Learned estimates of DFT results for known or invented materials (not calculations)

ML-r2SCAN run on gamma-brass Ag₅Zn₈ (remark: without LO-TO splitting) finished: highest-frequency Γ mode without LO–TO splitting = 232 cm⁻¹
ML-r2SCANh run on Sr8CrNb15O48 (P1) (remark: without LO-TO splitting) finished: highest-frequency Γ mode without LO–TO splitting = 928 cm⁻¹
ML-r2SCAN+U run on LiMg₁₄Ni₄MoO₂₀ (P2₁/m) (remark: without LO-TO splitting) finished: highest-frequency Γ mode without LO–TO splitting = 653 cm⁻¹
ML-r2SCAN+rVV10 run on SnNbSe₄ (C2/m) (remark: without LO-TO splitting) finished: highest-frequency Γ mode without LO–TO splitting = 261 cm⁻¹